Predictions of a model fitted to DFT for real and hypothetical materials.

crystal  symmetry  case  functional  remark  result
(11-20)-oriented rhombohedral Rb3PO3S surface  R3c  -  ML-r2SCAN  -  ionization potential 3.5 eV
Sn  I41/amd  dilute Zn solute  ML-r2SCAN  -  heat of solution from its element 0.4 eV
orthorhombic Pa2Nb3CrSb2Se14  Cmc21  -  ML-r²SCAN+rVV10  -  hole mass 3.0 m_e
Sn0.0625Ge0.9375/AlSb0.125As0.875 heterojunction on a (001) GaAs substrate  -  -  ML-HSE06 with spin–orbit coupling  this method failed a lab check  electron barrier from the first layer into the second 0.0 eV
In0.25Ga0.75As0.8125P0.1875/In0.1875Al0.8125As0.875P0.125 heterojunction on a (001) AlAs substrate  -  -  ML-HSE06 with spin–orbit coupling  this method failed a lab check  hole barrier from the first layer into the second 0.4 eV
amorphous Sr61Bi39 oxide  -  -  ML-r²SCAN with HSE06's shift  a learned potential made the glass; this method failed a lab check  predicted Tauc gap 3.2 eV
black arsenic  -  Al at infinite dilution  ML-r²SCAN+rVV10  -  heat of solution from its element 0.2 eV
tetragonal Bi2O2Se(112)/hexagonal MoTe2(0001) stack  -  -  ML-r²SCAN+rVV10 with HSE06 band edges  -  valence offset (film less substrate) -0.1 eV
tetragonal Au5CdP (gold cadmium phosphide)  P4/mmm  (100)-oriented surface  ML-r2SCAN  -  surface energy 0.8 J/m²
orthorhombic Rh3Bi12Cl2 (rhodium bismuth chloride)  Fddd  -  ML-r²SCAN+rVV10  without LO-TO splitting  highest zone-center phonon frequency 210 cm⁻¹
triclinic C22H28MnK6O10S2  P-1  -  ML-r²SCAN+rVV10  -  formation energy -0.6 eV per atom
(Ac,Th)Ox-inserted amorphous SiO2/HfO2 (inserted cations: 50% Ac, 50% Th)  -  -  ML-r2SCAN  a learned potential made the glass; this method failed a lab check; the HfO2 is largely crystalline  threshold shift -0.51 V
crystalline Ni3Tc on amorphous HfSiO4  -  -  ML-r2SCAN  a learned potential made the glass  unrelaxed work of separation 1.1 J/m²
orthorhombic neodymium aluminum oxide (NdAlO3)  Pnma  neutral oxygen vacancy, O-rich chemical potentials  ML-r2SCAN  -  formation energy 6.9 eV
tetragonal LaTeS  P4/nmm  -  ML-rev-vdW-DF2  -  predicted band gap 0.0 eV
trigonal La3Sn4Sb2 (lanthanum tin antimonide)  P-3m1  -  ML-r2SCAN  -  bulk modulus 54 GPa